# A fitted model's guesses for possibly hypothetical materials (not calculations)

Crystal & Theory & Remark & Work of separation W_sep [J m-2] \\
\hline
Pb(111)/ScN(001) (rock salt structure) stack & ML-r2SCAN+rVV10 & this method failed a lab check & 0.71 \\
Pt3Sn(111) on Ti-ended CaTiO3(010) (orthorhombic perovskite structure) & ML-r2SCAN+rVV10 & this method failed a lab check & 1.06 \\
AgMg(110)/RuSi(110) (caesium chloride structure) stack & ML-r2SCAN+rVV10 & this method failed a lab check & 2.39 \\
Pt3Sn(111)/BaWO4(001) (scheelite structure) stack & ML-r2SCAN+rVV10 & this method failed a lab check & 0.58 \\
Pd(001) on ZnTiO3(0001) (ilmenite structure) & ML-r2SCAN+rVV10 & this method failed a lab check & 1.31 \\
Cr(110) on Mo2N(001) (anti-anatase structure) & ML-r2SCAN+rVV10 & this method failed a lab check & 3.82 \\
K(110)/TiSi2(111) (C49 structure) stack & ML-r2SCAN+rVV10 & this method failed a lab check & 1.01 \\
Au(001) on Li2O(111) (antifluorite structure) & ML-r2SCAN+rVV10 & this method failed a lab check & 0.73 \\